Hf2Au/6H-SiC(0001) metal-semiconductor junction; ML-r2SCAN with HSE06 band edges (remark: this method failed a lab check); electron Schottky barrier 0.95 eV
Mo2N on diamond(111); ML-r2SCAN with HSE06 band edges (remark: this method failed a lab check); electron Schottky barrier 4.35 eV